Estimated by a model fitted to DFT

monoclinic HfO2 [P21/c], Fe_Hf-O_i pair by estimated HSE06 (remark: shallow levels aren't counted) -> E(0/-1) − E_VBM 1.45 eV
monoclinic ZrO2, one Sb atom in place of a host Zr atom next to the Na_Zr substitutional defect by surrogate HSE06 -> energy released by the reaction Na_Zr(-3) + Sb_Zr(+1) → Na_Zr–Sb_Zr(-2) 0.83 eV
θ-Al2O3, interstitial Cl atom in the first coordination shell of substitutional Nb on the Al site by estimated HSE06 -> binding energy (positive if they attract) (Nb_Al(0) + Cl_i(-1) → Nb_Al–Cl_i(-1)) 0.99 eV
β-Ga2O3, nearest-neighbor pair of K in place of one Ga atom and Cd at a Ga site by surrogate HSE06 (remark: shallow levels aren't counted) -> transition level above valence band (0/-1) 1.15 eV
w-AlN, Si_N-Zn_Al complex by ML-predicted HSE06 (remark: shallow levels aren't counted) -> +3/+2 charge-state transition energy above the VBM 1.01 eV
β-Si3N4 [P63/m], C_N-C_N complex by surrogate HSE06 -> binding energy (positive if they attract) (Fermi level at the valence band's top) 0.44 eV
4H-SiC, nearest-neighbor pair of interstitial Co and Al at a Si site by ML-predicted HSE06 -> complex binding energy for total charge -1 0.3 eV
bixbyite Y2O3, first-neighbour pair formed by the Zr_Y substitutional defect and the Li interstitial by estimated HSE06 -> binding energy in the neutral charge state 0.68 eV
c-Si, substitutional arsenic on the silicon sublattice paired with a Cr_i interstitial by ML-HSE06 (remark: shallow levels aren't counted) -> charge transition level (+1/0) below the conduction band minimum 0.04 eV
ZnO [P63mc], -1 state of interstitially diffusing P, wurtzite by ML-predicted HSE06 -> migration barrier 1.17 eV
wurtzite GaN, complex of a Ba atom occupying a Ga site and Sc at a Ga site by ML-estimated HSE06 (remark: shallow levels aren't counted) -> ε(+1/0) referenced to the valence band edge 0.64 eV
alpha-quartz SiO2, nearest-neighbour pair of an interstitial H atom and Al on the Si sublattice by surrogate HSE06 (remark: shallow levels aren't counted) -> transition level above valence band (+1/0) 0.15 eV
HfZrO4 [Pc], Ba_Hf substitutional defect in the first coordination shell of the Ta_Hf substitutional defect, an ordered alloy by ML-predicted HSE06 -> energy lowering upon pairing, Ba_Hf(0) + Ta_Hf(+1) → Ba_Hf–Ta_Hf(+1) 0.31 eV